Estimates for ideal, clean interfaces

compound  theory  work of separation [J m⁻²]
LaPt$_2$(111) (Fd-3m) with a MnGa(001) (P4/mmm) overlayer  estimated r2SCAN+rVV10  2.85
Co$_2$FeAl(110) (Fm-3m) with a Cr$_3$C$_2$(001) (Pnma) overlayer  estimated r2SCAN+rVV10  4.7